Estimates for ideal, clean interfaces

γ-Ni(111) deposited on cubic Laves phase MgCu<sub>2</sub>(100) was studied in surrogate r2SCAN+rVV10, where its work of separation equals 3.12 J/m².

orthorhombic NiSi(001) deposited on rhombohedral CdCl<sub>2</sub>(0001) was studied in surrogate r2SCAN+rVV10 (remark: this method failed a lab check: work of separation), where its work of separation equals 0.24 J/m².